Approximate values: calculated results with some random noise added.

As for BaTiO3/K0.5Ag0.5NbO3 on SrTiO3(001) (remark: this method failed a lab check: barrier for electrons), the conduction band offset Ec(second layer) − Ec(first layer) with approximate dielectric-dependent hybrid + SOC comes out at -0.6 eV.
Approximate HSE06 + SOC | the ZnTe/CdSe heterojunction, (001) orientation, at the in-plane lattice constant of InP | conduction band offset Ec(second layer) − Ec(first layer) | -1.30 eV
The approximate dielectric-dependent hybrid + SOC value of the conduction band offset Ec(second layer) − Ec(first layer) for BiAl0.25Lu0.75O3/PbHfO3 on BaSnO3(001) (remark: this method failed a lab check: barrier for electrons) is 0.2 eV.
Density functional theory with approximate HSE06 + SOC puts the conduction band offset Ec(second layer) − Ec(first layer) for the GaAs₀.₂₅Sb₀.₇₅/ZnTe heterojunction, (110) orientation, at the in-plane lattice constant of ZnTe (remark: this method failed a lab check: barrier for electrons) at 0.76 eV.
This section concerns the Sr₀.₅Pb₀.₅SnO₃/KNbO₃ heterojunction, (001) orientation, at the in-plane lattice constant of Sr₀.₅Pb₀.₅HfO₃ (remark: this method failed a lab check: barrier for electrons), whose conduction band offset Ec(second layer) − Ec(first layer) in approximate dielectric-dependent hybrid + SOC is -0.66 eV.
Within approximate HSE06 + SOC, the conduction band offset Ec(second layer) − Ec(first layer) for the In₀.₂₅Al₀.₇₅P/AlP₀.₆₈₇₅Sb₀.₃₁₂₅ heterojunction, (001) orientation, at the in-plane lattice constant of GaAs comes to 0.2 eV.
The approximate HSE06 + SOC functional places the conduction band offset Ec(second layer) − Ec(first layer) for the In₀.₈₇₅Al₀.₁₂₅As₀.₅P₀.₅/In₀.₇₅Ga₀.₂₅As heterojunction, (001) orientation, at the in-plane lattice constant of In₀.₇₅Ga₀.₂₅As at -0.36 eV.
At the approximate HSE06 + SOC level, the conduction band offset Ec(second layer) − Ec(first layer) for Al0.0625Ga0.9375N/In0.1875Al0.8125N on GaN(0001) is about 0.09 eV.
At the approximate HSE06 + SOC level, the conduction band offset Ec(second layer) − Ec(first layer) for In0.375Al0.625As0.5625P0.4375/In0.3125Ga0.6875As on In0.3125Ga0.6875As(001) is about -0.7 eV.
The predicted conduction band offset Ec(second layer) − Ec(first layer) for In0.1875Al0.375Ga0.4375N/GaN on GaN(10−10), using approximate HSE06 + SOC, is 0.1 eV.
The approximate HSE06 + SOC functional places the conduction band offset Ec(second layer) − Ec(first layer) for the InSb/InAs₀.₁₂₅Sb₀.₈₇₅ heterojunction, (001) orientation, at the in-plane lattice constant of InP₀.₃₁₂₅Sb₀.₆₈₇₅ (remark: a layer has next to no gap) at -0.21 eV.
For the CdS₀.₆₈₇₅Te₀.₃₁₂₅/InAs heterojunction, (110) orientation, at the in-plane lattice constant of GaSb (remark: this method failed a lab check: barrier for electrons), approximate HSE06 + SOC gives the conduction band offset Ec(second layer) − Ec(first layer) as about -0.60 eV.
We consider the Zn₀.₃₁₂₅Cd₀.₆₈₇₅S₀.₆₂₅Te₀.₃₇₅/GaSb heterojunction, (110) orientation, at the in-plane lattice constant of GaSb (remark: this method failed a lab check: barrier for electrons), for which the approximate HSE06 + SOC conduction band offset Ec(second layer) − Ec(first layer) is about 0.40 eV.
Within approximate HSE06 + SOC, the conduction band offset Ec(second layer) − Ec(first layer) for the Si₀.₈₇₅Sn₀.₁₂₅/Si₀.₀₃₁₂₅Ge₀.₉₆₈₇₅ heterojunction, (001) orientation, at the in-plane lattice constant of Ge comes to 0.4 eV.
For Hg0.25Cd0.75Se0.375Te0.625/Cd0.625Mg0.375Se0.0625Te0.9375 on CdTe(001), the approximate HSE06 + SOC conduction band offset Ec(second layer) − Ec(first layer) is 0.93 eV.
Within approximate HSE06 + SOC, the conduction band offset Ec(second layer) − Ec(first layer) for the Al₀.₁₈₇₅Ga₀.₈₁₂₅N/AlN heterojunction, (0001) orientation, at the in-plane lattice constant of AlN comes to 1.15 eV.
The conduction band offset Ec(second layer) − Ec(first layer) that approximate HSE06 + SOC assigns to the CdS/Hg₀.₁₂₅Mg₀.₈₇₅Se heterojunction, (001) orientation, at the in-plane lattice constant of InP is 0.44 eV.
Using approximate HSE06 + SOC, we find that the conduction band offset Ec(second layer) − Ec(first layer) for the In₀.₉₃₇₅Al₀.₀₆₂₅As/InP heterojunction, (110) orientation, at the in-plane lattice constant of InP is 0.44 eV.
